# Surrogate-model predictions for materials that may not exist

Calculations on triclinic GaKGe11F29 (P1) with ML-r2SCAN yield a mh* of 11.4 m_e.
With ML-r2SCAN, we obtain for cubic SrBaNa2H6 (Fm-3m) a mh* of 0.77 m_e.
Calculations on NaEuGdH6 (P3) with ML-r2SCAN yield a mh* of 13.2 m_e.
Calculations on triclinic ZnAg2NF6 (P-1) with ML-r2SCAN yield a mh* of 10.4 m_e.
With ML-r2SCAN, we obtain for monoclinic Ir2K6O9 (Cm) a mh* of 29.5 m_e.
Calculations on orthorhombic Al3GdBaO7 (Cmm2) with ML-r2SCAN yield a mh* of 7.4 m_e.
With ML-r2SCAN+rVV10, we obtain for monoclinic SnPb2SrBr8 (P21) a mh* of 1.30 m_e.
Calculations on monoclinic VAlO3 (C2/c) with ML-r2SCAN+U yield a mh* of 7.7 m_e.
With ML-r2SCAN, without spin-orbit coupling, averaged at 300 K, we obtain for triclinic SnMg4Y3Cs3O11 (P-1) a mean hole effective mass mh* of 2.95 m_e.
Calculations on triclinic H5C7N3 (P-1) with ML-r2SCAN+rVV10 yield a mh* of 5.3 m_e.
With ML-r2SCAN, we obtain for Li4(OH)3I (P21/m) a mh* of 5.8 m_e.
Calculations on cubic potassium trithioantimonate(III) (K3SbS3) (P213) with ML-r2SCAN yield a mh* of 14.0 m_e.
Calculations on trigonal UPtBeO6 (P-31c) with ML-r2SCAN yield a mh* of 2.50 m_e.
With ML-r2SCAN, we obtain for trigonal AgMg4As3O12 (P312) a mh* of 8.6 m_e.
With ML-r2SCAN+rVV10, we obtain for BaZnSiS4 (Fdd2) a mh* of 1.81 m_e.
With ML-r2SCAN+U, we obtain for La2CdZrO6 (R-3) a mh* of 1.34 m_e.
With ML-r2SCAN+rVV10, we obtain for rhombohedral C10H9Y3O3 (R-3c) a mh* of 2.97 m_e.
With ML-r2SCAN+rVV10, we obtain for orthorhombic TiAg2Cs2Se4 (C222) a mh* of 0.89 m_e.
Calculations on monoclinic InTlCs2Br6 (P21/c) with ML-r2SCAN+rVV10 yield a mh* of 0.72 m_e.
With ML-r2SCAN, we obtain for tetragonal Zr4Sr3BaO12 (P4/mmm) a mh* of 2.45 m_e.
Calculations on triclinic In2HgK2I6 (P-1) with ML-r2SCAN+rVV10 yield a mh* of 2.06 m_e.
With ML-r2SCAN, we obtain for MoTe15O48 (R-3) a mh* of 5.9 m_e.
With ML-r2SCAN+rVV10, without spin-orbit coupling, averaged at 300 K, over all directions, we obtain for monoclinic AlHgZnLiTe4 (Pc) a mean hole effective mass mh* of 0.69 m_e.
With ML-r2SCAN+rVV10, we obtain for Rb2PaI2Cl4 (I4/mmm) a mh* of 33 m_e.